{"formula": "W5Re2O22", "sg": "Cmm2", "xc": "ML-r2SCAN+U and HSE06", "magnitude of d_h [pC/N]": 1.21}
{"formula": "BaPd(IO3)4", "sg": "P1", "xc": "ML-r2SCAN meta-GGA", "magnitude of d_h [pC/N]": 37.20}
{"formula": "Co7Br2F12", "sg": "P-6", "xc": "ML-r2SCAN and HSE06", "magnitude of d_h [pC/N]": 0.15}
{"formula": "LiFeCr4S8", "sg": "F-43m", "xc": "ML-r2SCAN+U and HSE06", "magnitude of d_h [pC/N]": 0.03}